Surrogate-model predictions

Formula	Functional	Remark	Work of separation [J/m²]
P6/mmm TiB2(0001) on P63/mmc Mg(0001)	estimated r2SCAN+rVV10	-	3.8
Mo(110) on brookite-type TiO₂(001)	estimated r2SCAN+rVV10	this method failed a lab check: a work of adhesion's change between two substrates	2.27
HoRh(110) covered by NbTe₂(20-1)	estimated r2SCAN+rVV10	-	1.57
BaHfN₂(001) covered by Ni₃Sn₄(001)	estimated r2SCAN+rVV10	this method failed a lab check: work of separation	0.89
P63/mmc Co(10-11) on I4/mmm Pt2Si(101)	estimated r2SCAN+rVV10	-	3.12
Ti₅Se₄(100) covered by In(110)	estimated r2SCAN+rVV10	-	1.07
CaMoO₄(112) covered by ZrNi₃(10-11)	estimated r2SCAN+rVV10	this method failed a lab check: work of separation	1.72
Cu₃Al(001) covered by YCo₅(0001)	estimated r2SCAN+rVV10	-	3.84
GeSe(100) covered by Hf₃Ge₂(111)	estimated r2SCAN+rVV10	this method failed a lab check: work of separation	1.97
PrH₂(111) covered by Zr₅Si₃(0001)	estimated r2SCAN+rVV10	-	2.01
SrTe(100) covered by LiGa(110)	estimated r2SCAN+rVV10	this method failed a lab check: work of separation	0.47
HfPdSn(110) covered by KBr(110)	estimated r2SCAN+rVV10	-	0.92
I4/mmm Pt2Si(112) on Pnma NiSi(001)	estimated r2SCAN+rVV10	-	2.86
RbYS₂(0001) covered by Ti₂AlN(0001)	estimated r2SCAN+rVV10	this method failed a lab check: work of separation	0.27
SrF₂(111) covered by BaS₃(100)	estimated r2SCAN+rVV10	-	0.48
Im-3m Ir3Ge7(100) on P213 CoSi(100)	estimated r2SCAN+rVV10	-	2.55
Si(110) covered by SrCl₂(110)	estimated r2SCAN+rVV10	-	0.43
Sr₂Ge(100) covered by rhombohedral Ga₂O₃(10-11)	estimated r2SCAN+rVV10	-	2.18
P21/c MoO2(10-1) on Cmcm Y3Ge4(001)	estimated r2SCAN+rVV10	-	1.7
P63/mmc Os(10-11) on P6/mmm NbAu2(11-20)	estimated r2SCAN+rVV10	-	4.94
Pnma Fe3C(110) on Fm-3m Li3Sb(111)	estimated r2SCAN+rVV10	this method failed a lab check: work of separation	1.54
NiSb(0001) covered by YZn(110)	estimated r2SCAN+rVV10	-	3.3
LaTaO₄(100) covered by ZrW₂(100)	estimated r2SCAN+rVV10	this method failed a lab check: work of separation	1.59
rhombohedral BaTiO₃(11-20) covered by TaGe₂(10-10)	estimated r2SCAN+rVV10	this method failed a lab check: work of separation	1.68
P63/mmc Ti(0001) on R-3 CaSnF6(01-12)	estimated r2SCAN+rVV10	this method failed a lab check: work of separation	3.77
LaSe(100) covered by RhTe(10-10)	estimated r2SCAN+rVV10	-	1.31
I4/mcm Ni2B(101) on Cmcm Nb2B3(010)	estimated r2SCAN+rVV10	-	4.92
ScVO₄(100) covered by Sn(110)	estimated r2SCAN+rVV10	this method failed a lab check: work of separation	0.52
Ru₅Si₃(010) covered by Hf₂Si(001)	estimated r2SCAN+rVV10	-	4.79
Al(100) covered by PdCoO₂(01-15)	estimated r2SCAN+rVV10	-	3.83
Os(0001) on MgF2(100) (rutile structure)	estimated r2SCAN+rVV10	this method failed a lab check: a work of adhesion's change between two substrates	0.51
cubic HfO₂(110) covered by Cu(100)	estimated r2SCAN+rVV10	this method failed a lab check: work of separation	1.28